Estimated by a model fitted to DFT

Q: What does ML-predicted r²SCAN+rVV10 give for tungsten carbide-structured TaN (10−10) covered by Cu (111) (remark: this method has passed no lab check, and failed one on pairs that react)?
A: The work of separation is 1.94 J/m^2.

Task: estimate the ML-predicted r²SCAN+rVV10 result for a film of hexagonal Mg (10-11) on tetragonal Ta2Ni (101).
Answer: work of separation 2.87 J/m^2

Q: What does ML-predicted r²SCAN+rVV10 give for a film of cubic CoAl (100) on rhombohedral RbYS2 (11-20) (remark: this method failed a lab check: work of separation)?
A: The work of separation is 1.88 J/m^2.

Q: What does ML-predicted r²SCAN+rVV10 give for a film of cubic PrMg (110) on monoclinic MoO2 (10-1)?
A: The work of separation is 3.01 J/m^2.

Task: estimate the ML-predicted r²SCAN+rVV10 result for P4/mmm NbRu(101) on P-6m2 WC(11-20).
Answer: work of separation 5.01 J/m^2

Q: What does ML-predicted r²SCAN+rVV10 give for a film of rhombohedral Ge4As2Te7 (0001) on orthorhombic CaSO4 (001)?
A: The work of separation is 0.25 J/m^2.

Task: estimate the ML-predicted r²SCAN+rVV10 result for a film of cubic Ni (110) on tetragonal ZrH2 (101).
Answer: work of separation 3.29 J/m^2

Q: What does ML-predicted r²SCAN+rVV10 give for a film of cubic CoAl (100) on orthorhombic Gd3GaO6 (110) (remark: this method failed a lab check: work of separation)?
A: The work of separation is 2.01 J/m^2.